Machine-learning estimates for known or invented materials.

Calculations on Mg₂PtB₁₀ in Pbam, #55 with ML-r2SCAN yield a cohesive energy of 5.6 eV/atom.

Calculations on MgTlAgPo₂Pt₃ in P3m1, #156 with ML-r²SCAN+rVV10 yield a cohesive energy of 4.0 eV/atom.

Calculations on TiTaSi in P6̄2m, #189 with ML-r2SCAN yield a cohesive energy of 6.5 eV/atom.

Calculations on CsNi₂F₅ in Immm, #71 with ML-r2SCAN yield a cohesive energy of 4.2 eV/atom.

With ML-r2SCAN, we obtain for MgZrRhIn in P4mm, #99 a cohesive energy of 4.3 eV/atom.

With ML-r2SCAN, we obtain for ZrB₈ in P1̄, #2 a cohesive energy of 6.4 eV/atom.

Calculations on Sc₆Co₂Sn in Immm, #71 with ML-r2SCAN yield a cohesive energy of 4.4 eV/atom.

With ML-r2SCAN, we obtain for NiRh₃Zn₂ in P3̄m1, #164 a cohesive energy of 4.3 eV/atom.